Neural-network predictions for possibly hypothetical materials:

When the point defect Ti_{Ga} in cubic Ga12TiO20 in No. 197 (in the growth that favours it most) is calculated with ML-r²SCAN with HSE06 band edges (remark: further charges may be stable), the formation energy ΔEf with the Fermi level at the center of the bandgap is -1.01 eV.
When F on Se's site in Zr3Sn2Se8 in C2/m (in the growth that favours it most) is calculated with ML-r²SCAN+rVV10 with HSE06 band edges (remark: further charges may be stable), the formation energy ΔEf with the Fermi level at the center of the bandgap is 0.45 eV.
We ran ML-r²SCAN with HSE06 band edges on the point defect N_{F} in orthorhombic Ba3Al2F12 in No. 58 (in the growth that favours it most) (remark: further charges may be stable) and found that its formation energy ΔEf with the Fermi level at the center of the bandgap is 1.83 eV.
When the point defect Rh_{Fe} in orthorhombic NaFePO4 in No. 33 (in the growth that favours it most) is calculated with ML-r²SCAN with HSE06 band edges (remark: further charges may be stable), the formation energy ΔEf with the Fermi level at the center of the bandgap is 1.78 eV.
When the point defect Ba_{i} in monoclinic Cu2ZnGeTe3S in No. 8 is calculated with an ML model of the study of a defect (r²SCAN+rVV10, against HSE06's band edges) (remark: further charges may be stable), the E_form (mid-gap Fermi level, growth conditions favoring the defect) is 3.78 eV.
We ran an ML model of the study of a defect (r²SCAN, against HSE06's band edges) on the point defect Cl_{i} in orthorhombic Sc2Se3 in No. 70 (remark: further charges may be stable) and found that its E_form (mid-gap Fermi level, growth conditions favoring the defect) is 2.30 eV.
When Sn vacancy in Zn2SnGeN4 in Pna21 (in the growth that favours it most) is calculated with ML-r²SCAN with HSE06 band edges (remark: further charges may be stable), the formation energy ΔEf with the Fermi level at the center of the bandgap is 5.79 eV.
When the point defect C_{S} in monoclinic Zn2BeS3 in No. 9 is calculated with an ML model of the study of a defect (r²SCAN+rVV10, against HSE06's band edges, with one trapped carrier's self-interaction removed) (remark: further charges may be stable), the E_form (mid-gap Fermi level, growth conditions favoring the defect) is 3.20 eV.